Estimates, from a fitted model

# ML-estimated melting temperature [K]; ML-estimated Debye temperature [K]
CdEr 1500 214
Eu2S7Si2 1300 259
AuS2 880 194
As3Co2P2Rb5Si 1100 189
F3N 77 139
Tl2Si(AsSe3)2 (P-3) 670 145
Cl2Ge (Pnma) 420 188
Fe1.99Zn0.01O3 1800 582
Sn0.7965Cu0.1991Te 830 179
I6K3La 830 116
Au2Se3 (Pbcn) 760 150
O7Sr2Ti2Zn 1800 473
F3NbO 700 325
TbV2 (P6/mmm) 1500 204
H3C6I2N7 440 200
KB5.103Se0.567 2100 713